Learned estimates of DFT results for possibly hypothetical materials (not first-principles results)

Calculations on LiI(100) [Fm-3m] with a CuI(110) [F-43m] overlayer, coincidence cell 2 with ML-r²SCAN+rVV10 with HSE06 band edges yield a valence band offset of CuI with respect to LiI of 1.16 eV.